{"compound": "a-ZrO2-Ga2O3-SiO2 (30.7 mol% Ga2O3 and 6.5 mol% SiO2, balance ZrO2)", "method": "ML-r2SCAN+rVV10", "remark": "a learned potential made the glass", "material density [g/cm³]": 5.15}